Estimated by a model fitted to DFT

Crystal; System; Method; Remark; Energy of the -1/-2 transition above the valence band top [eV]
corundum (Al2O3); first-neighbour pair formed by S occupying one O site and an empty O lattice site; estimated HSE06; shallow levels aren't counted; 7.68